Estimates, from a fitted model

# ML-estimated compression modulus [GPa]; ML-estimated formation energy [eV/atom]; ML-estimated Debye temperature [K]
W2N5 149 -0.03 376
Yb2Ga9Pt3 113 -0.70 250
BaBr2O4 30.7 -1.01 198
Hf3AuN 189 -1.04 265
Cs3Sc2Br9 14.3 -2.11 140
cubic P12IrOs4 (Im-3, No. 204) 217 -0.63 483
hexagonal SrReH9 (P6_3/mmc, No. 194) 26.4 -0.22 321
Cr2SO6 103 -1.94 554